La2Pd4SrGe3 (P-4m2) | ML-DFT (r2SCAN) | bare plasma frequency ω_pl 3.3 eV
Sn2In3 (Immm) | ML-DFT (r2SCAN) | bare plasma frequency ω_pl 8.9 eV
Ba3Pb (Pm-3m) | ML-DFT (r2SCAN) | bare plasma frequency ω_pl 1.2 eV
PdRhTe3 (R3) | ML-DFT (r2SCAN) | bare plasma frequency ω_pl 3.1 eV
Y3Cd8As2Pt4Au (Pm) | ML-DFT (r2SCAN) | bare plasma frequency ω_pl 3.4 eV
Ti2Nb3Zn7Cu9 (Immm) | ML-DFT (r2SCAN) | bare plasma frequency ω_pl 3.0 eV
Ti5Be2B8 (Amm2) | ML-DFT (r2SCAN) | bare plasma frequency ω_pl 3.9 eV
VAuBr (Pmn2_1) | ML-DFT (r2SCAN) | bare plasma frequency ω_pl 1.8 eV